orthorhombic Ti4AgAu (#65) / ML-hybrid DFT (HSE06) / estimated band gap 0.00 eV
triclinic BaMo(PO4)2 (#2), Ba diffusion via vacancies, ion charge: 2, path: the easiest / ML-r2SCAN+U on a learned potential's paths / barrier height for migration 1.75 eV
Sc8Si2NiTe5P3 (Pmmm) / ML-DFT (r2SCAN) / estimated band gap 0.00 eV
a-Si0.694C0.082N0.224:H (15 at.% H, ρ = 1.993 g/cm³) / ML-r2SCAN+rVV10 (remark: a learned potential made the glass) / elastic modulus 88 GPa
tetragonal CaSnPt6 (#123), (112) facet / ML-DFT (r2SCAN) / vacuum work function 4.50 eV
Au(001)/CaZrO3(001) (orthorhombic perovskite structure) / ML-r2SCAN+rVV10 with HSE06 band edges / n-SBH 2.58 eV
C18H18Br2O10 (P-1), temperature: 300 / ML-DFT (r2SCAN) / direction-averaged phonon thermal conductivity of the isotopically pure crystal at 300 K from the Boltzmann transport equation with r2SCAN 1.28 W/(m·K)
La4V2Si5 (Ibam), neutral La vacancy, La-rich / ML-DFT (r2SCAN) / E_form 3.05 eV
Pb(001)/YF3(010) (β-YF3 structure) / ML-r2SCAN+rVV10 (remark: this method failed a lab check) / work of separation 0.25 J/m²
hexagonal La6PtAs2 (#189) / ML-r2SCAN+rVV10 / ωp 1.93 eV
PtSe2 monolayer/TiN(100) interface / ML-r2SCAN+rVV10 with HSE06 band edges (remark: this method failed a lab check) / n-SBH 0.49 eV
Zn4InAlO7 (P63/mmc), neutral Zn vacancy, Zn-rich / ML-DFT (r2SCAN) / E_form 6.22 eV
Ge3N4(10-10) grown on Cs2ZrCl6(100), coincidence cell 2 / ML-r2SCAN+rVV10 with HSE06 band edges / valence band lineup (Ge3N4 measured from Cs2ZrCl6) 1.74 eV
YScTe3 (C2/c) / ML-hybrid DFT (HSE06) / estimated band gap 1.03 eV
Fddd Sc2Se3(001) on I-42d CuInSe2(110) / ML-r2SCAN+rVV10 (remark: this method failed a lab check) / work of separation 0.93 J/m²
tetragonal Sn4FeRu3 (#123) / ML-DFT (r2SCAN) / formation enthalpy 0.07 eV atom⁻¹